Approximate values from a learned model.

ML-DFT-r2SCAN gives amorphous W33S32Te35 (remark: a learned potential made the glass) a total dielectric constant (electronic + ionic) of 16.6.

ML-DFT-r2SCAN predicts that amorphous Si64P29Mg7 oxide (remark: a learned potential made the glass) has a total dielectric constant (electronic + ionic) of 4.26.

ML-DFT-r2SCAN predicts that Ge21Se23Te56 glass (remark: a learned potential made the glass) has a total dielectric constant (electronic + ionic) of 19.7.

ML-DFT-r2SCAN gives amorphous Ni70P20Zn10 oxide (remark: a learned potential made the glass) a total dielectric constant (electronic + ionic) of 9.8.

ML-DFT-r2SCAN gives In0.55Sn0.24Zn0.12W0.09O1.695 glass (remark: a learned potential made the glass) a total dielectric constant (electronic + ionic) of 16.3.

ML-DFT-r2SCAN predicts that amorphous Hf93Nb7 oxide (remark: a learned potential made the glass) has a total dielectric constant (electronic + ionic) of 19.7.

ML-DFT-r2SCAN predicts that Zr0.37Ba0.36Nb0.27O1.775 glass (remark: a learned potential made the glass) has a total dielectric constant (electronic + ionic) of 17.3.

ML-DFT-r2SCAN gives amorphous Ge19Hf16Se30S35 (remark: a learned potential made the glass) a total dielectric constant (electronic + ionic) of 11.4.

ML-DFT-r2SCAN predicts that amorphous TiO2–ZrO2–Nb2O5 (82.5 mol% TiO2, 14.4 mol% ZrO2, 3.1 mol% Nb2O5) (remark: a learned potential made the glass) has a total dielectric constant (electronic + ionic) of 30.6.

ML-DFT-r2SCAN predicts that Hf0.95Si0.05O2 glass (remark: a learned potential made the glass) has a total dielectric constant (electronic + ionic) of 18.3.

ML-DFT-r2SCAN gives Sn0.68Si0.32O2 glass (remark: a learned potential made the glass) a total dielectric constant (electronic + ionic) of 10.6.

ML-DFT-r2SCAN predicts that Ta0.46Zr0.41Ti0.07Ga0.06O2.2 glass (remark: a learned potential made the glass) has a total dielectric constant (electronic + ionic) of 20.4.